Properties predicted by machine learning (not simulated directly)

1. a-(HfO₂)₀.₉₁₉(Al₂O₃)₀.₀₅₉(La₂O₃)₀.₀₂₂: ML-r2SCAN with HSE06's shift (remark: a learned potential made the glass; this method failed a lab check) estimated optical band gap (Tauc) 5.5 eV
2. a-Ge₄₂As₇Te₁₆Se₃₅: ML-r2SCAN with HSE06's shift (remark: a learned potential made the glass; this method failed a lab check) estimated optical band gap (Tauc) 0.7 eV
3. amorphous Si34Sb8Se45S13: ML-r2SCAN with HSE06's shift (remark: a learned potential made the glass; this method failed a lab check) estimated optical band gap (Tauc) 2.0 eV
4. amorphous Ga15Ge5Te80: ML-r2SCAN with HSE06's shift (remark: a learned potential made the glass; this method failed a lab check) estimated optical band gap (Tauc) 0.6 eV
5. amorphous W39Si38La17Ni6 oxide: ML-r2SCAN with HSE06's shift (remark: a learned potential made the glass; this method failed a lab check) estimated optical band gap (Tauc) 4.4 eV
6. amorphous Al71As22W7 oxide: ML-r2SCAN with HSE06's shift (remark: a learned potential made the glass; this method failed a lab check) estimated optical band gap (Tauc) 4.6 eV
7. amorphous 50.6HfO₂·23.5La₂O₃·25.9SrO: ML-r2SCAN with HSE06's shift (remark: a learned potential made the glass; this method failed a lab check) estimated optical band gap (Tauc) 5.3 eV
8. amorphous Hf82P18 oxide: ML-r2SCAN with HSE06's shift (remark: a learned potential made the glass; this method failed a lab check) estimated optical band gap (Tauc) 5.7 eV
9. amorphous 47.5GeO₂·39.5SiO₂·13Al₂O₃: ML-r2SCAN with HSE06's shift (remark: a learned potential made the glass; this method failed a lab check) estimated optical band gap (Tauc) 5.1 eV
10. a-Si₀.₈₃B₀.₁₇O₀.₉₃₈N₀.₆₅₂: ML-r2SCAN with HSE06's shift (remark: a learned potential made the glass; this method failed a lab check) estimated optical band gap (Tauc) 5.2 eV
11. a-Ge₅₀Te₂₅Se₂₀S₅: ML-r2SCAN with HSE06's shift (remark: a learned potential made the glass; this method failed a lab check) estimated optical band gap (Tauc) 0.5 eV
12. amorphous Ta62Zn22Ti16 oxide: ML-r2SCAN with HSE06's shift (remark: a learned potential made the glass; this method failed a lab check) estimated optical band gap (Tauc) 4.4 eV